Estimated by a model fitted to DFT

With ML-r2SCAN+rVV10, we obtain for Nb(110) on NaTaO3(010) (orthorhombic perovskite structure) (remark: this method failed a lab check: a work of adhesion's change between two substrates) an interfacial cleavage energy of 1.07 J/m^2.
With ML-r2SCAN+rVV10, we obtain for the cubic AcH₂(111)/hexagonal AuSn(101̄1) interface a work of separation (WoS) of 1.67 J/m^2.